Machine-learning estimates, not calculations

estimated r2SCAN+rVV10 gives an I41/amd dimolybdenum nitride (101)/Fddd RuGa2(001) stack (remark: this method failed a lab check: work of separation) a separation work of 3.88 J/m².
estimated r2SCAN+rVV10 predicts that a P63/mmc magnesium(10-10)/Pnma calcium scandate (100) stack (remark: this method failed a lab check: work of separation) has a separation work of 0.87 J/m².
estimated r2SCAN+rVV10 gives an I41/amd tin(101)/I-42d cadmium tin phosphide (101) stack (remark: this method failed a lab check: work of separation) a separation work of 1.01 J/m².
estimated r2SCAN+rVV10 gives an I4/mmm Gd2BiO2(001)/I-42m Cu2ZnSiTe4(001) stack (remark: this method failed a lab check: work of separation) a separation work of 2.08 J/m².
estimated r2SCAN+rVV10 predicts that Pm-3m SrHg(100) on I41/amd Sn(100) has a separation work of 1.52 J/m².
estimated r2SCAN+rVV10 predicts that a Fd-3m LiZn(111)/Fm-3m sodium oxide (111) stack (remark: this method failed a lab check: work of separation) has a separation work of 0.91 J/m².
estimated r2SCAN+rVV10 predicts that Pm-3m SrTl(110) on P4/mmm FePt(100) has a separation work of 2.57 J/m².
estimated r2SCAN+rVV10 predicts that a P63/mmc nickel antimonide (10-11)/C2/c lithium orthotantalate (001) stack (remark: this method failed a lab check: work of separation) has a separation work of 1.07 J/m².